Estimated by a model fitted to DFT

compound  functional  remark  work of separation [J/m²]
Pnnm FeSe2(001) on R-3m KPrS2(10-14)  ML-r2SCAN+rVV10  -  0.6
orthorhombic HfTe5(010) on top of cubic Co2MnSi(111)  ML-r2SCAN+rVV10  -  1.9
Pmmn Ag3Sn(100) on P63/mmc Mg(10-10)  ML-r2SCAN+rVV10  -  1.8
film of CuPd(110) on CaF2(111)  ML-r2SCAN+rVV10  this method failed a lab check: a work of adhesion's change between two substrates  0.5
trigonal HfS2(0001) on top of orthorhombic CaCl2(010)  ML-r2SCAN+rVV10  -  0.2
I4/mmm SrO2(001) on Pbca HfO2(001)  ML-r2SCAN+rVV10  -  1.4
tetragonal TaRu(110) on top of tetragonal Na4OI2(001)  ML-r2SCAN+rVV10  this method failed a lab check: work of separation  0.5
cubic Ir(100) on top of hexagonal WC(10-11)  ML-r2SCAN+rVV10  -  6.1
I4/mcm Ta2Ni(101) on P63/mmc Tl(0001)  ML-r2SCAN+rVV10  -  2.3
tetragonal Mo5Si3(110) on top of monoclinic Ta2Se3(10-1)  ML-r2SCAN+rVV10  -  1.4
Fm-3m Co2MnAl(111) on R-3m KLaTe2(10-14)  ML-r2SCAN+rVV10  this method failed a lab check: work of separation  1.4
cubic YbHg(111) on top of hexagonal Ta5N6(0001)  ML-r2SCAN+rVV10  -  2.8
Fdd2 Y3Ge5(001) on P-6m2 WC(10-10)  ML-r2SCAN+rVV10  -  2.8
cubic ZrMo2(110) on top of cubic ZrN(100)  ML-r2SCAN+rVV10  -  2.9
rhombohedral InF3(10-14) on top of monoclinic ScTaO4(110)  ML-r2SCAN+rVV10  -  2.3
orthorhombic YGe(010) on top of orthorhombic AuSn4(001)  ML-r2SCAN+rVV10  -  1.5
Cd(0001) on Bi2O3(−101) (bismite structure)  ML-r2SCAN+rVV10  this method failed a lab check: a work of adhesion's change between two substrates  0.6
tetragonal Sn(110) on top of trigonal Co2AlSi2(01-11)  ML-r2SCAN+rVV10  -  1.9
trigonal Mg3Nb6O11(01-12) on top of orthorhombic Zn2SnO4(001) [spinel (100)]  ML-r2SCAN+rVV10  -  2.1
Pm-3m TmAu(110) on R-3m Bi(0001)  ML-r2SCAN+rVV10  -  1.4
cubic ErNiSb(110) on top of tetragonal SnO2(110)  ML-r2SCAN+rVV10  -  1.8
NiAl(110) on YSi(111) (CrB structure)  ML-r2SCAN+rVV10  this method has passed no lab check, and failed one on pairs that react  2.2
cubic V3Ge(100) on top of orthorhombic Ag3PS4(100)  ML-r2SCAN+rVV10  this method failed a lab check: work of separation  2.7
trigonal Ag2BaS2(10-11) on top of cubic PbS(100)  ML-r2SCAN+rVV10  -  0.7
orthorhombic Sr2GeSe4(010) on top of tetragonal CuAlS2(110)  ML-r2SCAN+rVV10  -  0.8
tetragonal CoPt(101) on top of orthorhombic Te2SO7(110)  ML-r2SCAN+rVV10  this method failed a lab check: work of separation  1
cubic Ni(110) on top of orthorhombic NiSi(111)  ML-r2SCAN+rVV10  -  4.7
Pm-3m NiAl(111) on P-62m CaAgP(10-10)  ML-r2SCAN+rVV10  this method failed a lab check: work of separation  3
hexagonal Ho(0001) on top of tetragonal V3B2(110)  ML-r2SCAN+rVV10  -  4.1
film of Au(111) on YSi(010)  ML-r2SCAN+rVV10  this method has passed no lab check, and failed one on pairs that react  2.5
cubic DyH2(111) on top of hexagonal Re(0001)  ML-r2SCAN+rVV10  -  2.9
orthorhombic CsS(101) on top of TiO2(112) (I41/amd)  ML-r2SCAN+rVV10  -  0.3